Machine-learning estimates for known or invented materials

a-NbSbTe (atomic ratio Nb:Sb:Te = 8:15:77)
functional: ML-r²SCAN+rVV10
remark: a learned potential made the glass
E-modulus: 21.5 GPa

a-SbTeSe (atomic ratio Sb:Te:Se = 27:48:25)
functional: ML-r²SCAN+rVV10
remark: a learned potential made the glass
E-modulus: 20.3 GPa

FeNiB metallic glass (atomic ratio Fe:Ni:B = 44:33:23)
functional: ML-r2SCAN
remark: a learned potential made the glass; the modulus is about 15% above a fully relaxed glass's
E-modulus: 162 GPa

a-Ta–Nb–Si–O (15.5 at.% Ta, 9.3 at.% Nb, 4.4 at.% Si and 70.8 at.% O)
functional: ML-r²SCAN+rVV10
remark: a learned potential made the glass
E-modulus: 77 GPa

amorphous B57H11Hf20Si12 at 2.345 g/cm³
functional: ML-r²SCAN+rVV10
remark: a learned potential made the glass
E-modulus: 220 GPa

a-SiPTeSe (atomic ratio Si:P:Te:Se = 5:37:25:33)
functional: ML-r²SCAN+rVV10
remark: a learned potential made the glass
E-modulus: 17.8 GPa

amorphous Cu77Hf23 oxide
functional: ML-r²SCAN+rVV10
remark: a learned potential made the glass
E-modulus: 92 GPa

amorphous Hf43Si38Co19 oxide
functional: ML-r²SCAN+rVV10
remark: a learned potential made the glass
E-modulus: 98 GPa

a-Ge–B–O (19.8 at.% Ge, 16.2 at.% B and 64 at.% O)
functional: ML-r²SCAN+rVV10
remark: a learned potential made the glass
E-modulus: 36.3 GPa

a-AgKS (atomic ratio Ag:K:S = 31:21:48)
functional: ML-r²SCAN+rVV10
remark: a learned potential made the glass
E-modulus: 28.6 GPa

amorphous Ni44Fe45Ta11
functional: ML-r2SCAN
remark: a learned potential made the glass; the modulus is about 15% above a fully relaxed glass's
E-modulus: 143 GPa

a-Si–Ca–B–Ta–O (10.6 at.% Si, 9.5 at.% Ca, 8.4 at.% B, 8 at.% Ta and 63.4 at.% O)
functional: ML-r²SCAN+rVV10
remark: a learned potential made the glass
E-modulus: 66 GPa

amorphous Ag14In51S35
functional: ML-r²SCAN+rVV10
remark: a learned potential made the glass
E-modulus: 44.0 GPa

a-Al–Hf–O–N (38.1 at.% Al, 3.3 at.% Hf, 48 at.% O and 10.5 at.% N)
functional: ML-r²SCAN+rVV10
remark: a learned potential made the glass
E-modulus: 174 GPa

a-Zn–Sn–In–O (21.3 at.% Zn, 12.5 at.% Sn, 7.9 at.% In and 58.2 at.% O)
functional: ML-r²SCAN+rVV10
remark: a learned potential made the glass
E-modulus: 110 GPa

a-Si–Nb–Te–O (12.9 at.% Si, 11.9 at.% Nb, 6.6 at.% Te and 68.7 at.% O)
functional: ML-r²SCAN+rVV10
remark: a learned potential made the glass
E-modulus: 58 GPa

amorphous Hf95Fe5 oxynitride with 7% N
functional: ML-r²SCAN+rVV10
remark: a learned potential made the glass
E-modulus: 152 GPa

a-GePTeSe (atomic ratio Ge:P:Te:Se = 33:31:15:21)
functional: ML-r²SCAN+rVV10
remark: a learned potential made the glass
E-modulus: 31.1 GPa

a-Zr–Al–O (29.6 at.% Zr, 4.4 at.% Al and 65.9 at.% O)
functional: ML-r²SCAN+rVV10
remark: a learned potential made the glass
E-modulus: 142 GPa

amorphous Sc45C27N17H11 at 2.580 g/cm³
functional: ML-r²SCAN+rVV10
remark: a learned potential made the glass
E-modulus: 172 GPa

amorphous Zr73Y18Si9 oxide
functional: ML-r²SCAN+rVV10
remark: a learned potential made the glass
E-modulus: 130 GPa

amorphous Nb63Zr29Si8 oxynitride with 50% N
functional: ML-r²SCAN+rVV10
remark: a learned potential made the glass
E-modulus: 138 GPa

a-TiCH (atomic ratio Ti:C:H = 83:5:12, ρ = 1.928 g/cm³)
functional: ML-r²SCAN+rVV10
remark: a learned potential made the glass
E-modulus: 96 GPa

MgY metallic glass (atomic ratio Mg:Y = 91:9)
functional: ML-r2SCAN
remark: a learned potential made the glass; the modulus is about 15% above a fully relaxed glass's
E-modulus: 39.2 GPa